ML-r2SCAN+U shifted to the HSE06 gap gives MgSiF6 in P-1 a birefringence at 589 nm of 0.0029.